ML-r2SCAN gives VS(PS$_{4}$) in #62 a static dielectric constant of 7.6.